Estimates, from a fitted model

Columns: ML-estimated formation enthalpy [eV per atom]; ML-estimated highest phonon frequency [cm^-1]; ML-estimated bulk modulus K [GPa]; ML-estimated Debye temperature [K]
La2TeF4: -3.81 401 73 288
Nd2Mn3Bi4O12: -2.09 606 88 299
Cs4KGdHg2F12: -2.86 473 37.9 187
vanadium pentasulfide (V2S5): -0.83 548 40.8 326
Eu2ZnSeO7: -2.33 796 109 346
ErBrO (space group No. 166): -3.29 512 44.3 227
Dy2Ca4Cr4TeO12: -2.94 682 131 463
AgScH4: -0.28 1671 71 404
Cs2KLuCl6: -2.51 284 19.6 172
Co2Ga: -0.19 275 174 394
HoH1.12O0.88: -2.33 1238 116 390
Ge2Ir: -0.29 228 166 255
YbO5: -1.49 1200 38.6 268
LiNi2O4: -1.30 638 124 438
La2Ni: -0.22 158 38.3 163
Co3Ag (space group No. 221): 0.17 256 150 346
Zr5Co6Ni2: -0.39 271 151 313
GdZr2 (space group Fd-3m): -0.08 173 66 228
Na6RhCl9: -1.75 302 21.8 244
Ge7Os: -0.05 273 103 323
ScGe2Rh: -0.82 291 133 346
Eu7Rh3: -0.42 143 31.6 144
CsNa2GaSnCl10: -1.66 383 12.6 163
Rb4Pb23: -0.12 108 25.8 102
NaHg3Br7: -0.79 250 16.5 106
iron(III) iodide (FeI3): -0.30 214 12.8 120
CdCO2: -1.18 1481 63 290
CaSr4Au2O8: -2.28 614 107 347
Ba3N2 (space group Ia-3): -0.66 413 38.6 168
NaTbO2: -3.08 484 95 430
Cu3O: -0.35 529 110 293
cesium pertechnetate (CsTcO4): -1.78 936 16.9 170